Provenance: each value below was estimated by a machine-learned model emulating the named method, and none was calculated or measured. Some random noise has been added.

Density functional theory with ML-r2SCAN puts the segregation energy (dopant energy at the best interface site minus that inside the semiconductor) for a single Ru interstitial located at the Si(001)/Ni3Sb boundary (remark: an idealized interface) at -2.2 eV.
For the defect in germanium made by adding interstitial Fe to the N3V complex (remark: all defects neutral), the interstitial trapping energy at the ML-HSE06 level of theory is 1.89 eV.
For the pair binding energy (neutral charge states, negative if unbound) of a single As atom replacing B directly beside an extra O atom between lattice sites in bulk hexagonal BN, ML-HSE06 yields 3.4 eV.
For the binding energy (separated minus paired, all defects neutral) of an extra Na atom between lattice sites and the Sr-on-Ga substitution side by side in zinc-blende GaSb, ML-HSE06 yields 1.8 eV.
Q: What is the ML-HSE06 pair dissociation energy (energy needed to split the neutral pair into isolated neutral defects) for Re on a host lattice site next to Na at a site normally held by Si in Si? A: 1.5 eV.
In the case of Rh(111)/monazite-type LaPO4(010) with 5.8e14 atoms/cm² of Mg between film and substrate (remark: not checked against measurements), the interfacial work of separation (both surfaces relaxed, impurity retained by the one that binds it more strongly) from ML-r2SCAN is 0.92 J/m2.
For the vacancy-dopant cluster BiV in silicon after capturing Ag at an interstitial site (remark: all defects neutral), the binding energy of the added interstitial expected from ML-HSE06 is about 3.59 eV.
System: the interface between Rh(111) and rutile-type TiO2(110) containing Cl at 2.6 atoms per nm² (remark: not checked against measurements); functional: ML-r2SCAN; relaxed separation energy per unit area: about 0.17 J/m2.
The ML-HSE06 data give the neutral binding energy (referenced to the two isolated neutral defects, positive if pairing is favoured) for the first-neighbour pair formed by one Pd atom in an interstitial position and F occupying one O site in HfZrO4 as 0.7 eV.
Note that the ML-HSE06 binding energy for the Be-on-Al substitution adjacent to the Ti interstitial in LaAlO3 (R-3c) (remark: all defects neutral) is about 6.4 eV.
Within ML-r2SCAN+rVV10, the separation energy per unit area (after relaxation, impurity kept on the side that minimizes the energy) for rhombohedral perovskite-type LaAlO3(10-10) covered first with 5.0 H atoms per square nanometre and then with Ru(0001) (remark: this method failed a lab check: a work of adhesion's change between two substrates) comes to 1.2 J/m².
For the relaxed work of separation for the interface between In(101) and MoB2(10-14) (rhombohedral MoB2 structure) containing a sheet density of 4.3e14 S atoms per cm² (remark: this method has passed no lab check, and failed one on pairs that react), the ML-r2SCAN+rVV10 value is 1.0 J/m2.
In ML-HSE06, the binding energy (drop in energy from two distant neutral defects to one neutral pair) associated with a complex of substitutional Br and Al occupying one Si site at nearest-neighbour separation in Si is 2.2 eV.
In the ML-r2SCAN description of amorphous Al0.9Mg0.1O1.45 on SiGe(001) with substitutional N on the Si site at the interface (remark: an idealized interface; a learned potential made the glass), the dopant segregation energy (positive if the dopant prefers the semiconductor interior to every interface site) is about -1.42 eV.
The defect binding energy (pair and separate parts all uncharged, positive means bound) for P at a site normally held by Si and In at a site normally held by Ge on neighbouring sites in SiGe (F-43m), according to ML-HSE06, is 1.73 eV.
The best-site segregation energy (interface minus semiconductor interior) obtained with ML-r2SCAN for interstitial W at the interface of V (bcc) on Ge(001) (remark: an idealized interface) is -4.3 eV.
ML-r2SCAN predicts the interfacial work of separation (both surfaces relaxed, impurity retained by the one that binds it more strongly) for B-ended CuAl2-type W2B(001) covered first with 6.5 atoms/nm² of S and then with Ca(111) (remark: not checked against measurements) to be 2.37 J/m².
We consider substitutional Sb paired with Mn at an interstitial site at nearest-neighbour distance in silicon, for which the ML-HSE06 association energy (energy released on pairing, with all species neutral) is 0.4 eV.
